Approximate values from a learned model for real and hypothetical materials (not calculations)

When Mo(110) on Si$_{2}$N$_{2}$O(110) is calculated with ML-r2SCAN+rVV10 (remark: this method failed a lab check), the effective work of adhesion min(W$_{sep}$, 2γ_metal) is 2.4 J/m². We ran ML-r2SCAN+rVV10 on Ir(111) on HfSiO4(101) (zircon structure) (remark: this method failed a lab check) and found that its effective work of adhesion min(W$_{sep}$, 2γ_metal) is 1.2 J/m². When NiAl(110) on MgO(110) is calculated with ML-r2SCAN+rVV10 (remark: this method failed a lab check), the effective work of adhesion min(W$_{sep}$, 2γ_metal) is 1.9 J/m². We ran ML-r2SCAN+rVV10 on TiN(001) on MoO$_{2}$(100) (remark: this method failed a lab check) and found that its effective work of adhesion min(W$_{sep}$, 2γ_metal) is 1.7 J/m². We ran ML-r2SCAN+rVV10 on Li(110) on corundum-type Al$_{2}$O$_{3}$(01−12) (remark: this method failed a lab check) and found that its effective work of adhesion min(W$_{sep}$, 2γ_metal) is 1.1 J/m². We ran ML-r2SCAN+rVV10 on Sr(001) on Sr-ended SrMoO3(001) (cubic perovskite structure) (remark: this method failed a lab check) and found that its effective work of adhesion min(W$_{sep}$, 2γ_metal) is 0.8 J/m². When Pb(111) on ZrSi(111) is calculated with ML-r2SCAN+rVV10 (remark: this method failed a lab check), the effective work of adhesion min(W$_{sep}$, 2γ_metal) is 0.9 J/m². When Ni(001) on V2C(111) (ζ-Fe2N structure) is calculated with ML-r2SCAN+rVV10 (remark: this method failed a lab check), the effective work of adhesion min(W$_{sep}$, 2γ_metal) is 4.3 J/m². We ran ML-r2SCAN+rVV10 on Nb(110) on LaInO$_{3}$(001) (remark: this method failed a lab check) and found that its effective work of adhesion min(W$_{sep}$, 2γ_metal) is 3.0 J/m². When Cu(111) on SrF$_{2}$(110) is calculated with ML-r2SCAN+rVV10 (remark: this method failed a lab check), the effective work of adhesion min(W$_{sep}$, 2γ_metal) is 0.46 J/m². When Co(0001) on PtSi(011) is calculated with ML-r2SCAN+rVV10 (remark: this method failed a lab check), the effective work of adhesion min(W$_{sep}$, 2γ_metal) is 3.2 J/m². When TiN(001) on V-terminated V$_{2}$AlC(0001) is calculated with ML-r2SCAN+rVV10 (remark: this method failed a lab check), the effective work of adhesion min(W$_{sep}$, 2γ_metal) is 3.0 J/m². We ran ML-r2SCAN+rVV10 on Ni(111) on PtSi(011) (remark: this method failed a lab check) and found that its effective work of adhesion min(W$_{sep}$, 2γ_metal) is 3.3 J/m². When Cr(110) on BaSO$_{4}$(100) is calculated with ML-r2SCAN+rVV10 (remark: this method failed a lab check), the effective work of adhesion min(W$_{sep}$, 2γ_metal) is 0.8 J/m². We ran ML-r2SCAN+rVV10 on RuAl(110) on NbN(001) (remark: this method failed a lab check) and found that its effective work of adhesion min(W$_{sep}$, 2γ_metal) is 2.9 J/m². When CuPd(110) on W$_{2}$B(101) is calculated with ML-r2SCAN+rVV10 (remark: this method failed a lab check), the effective work of adhesion min(W$_{sep}$, 2γ_metal) is 4.0 J/m².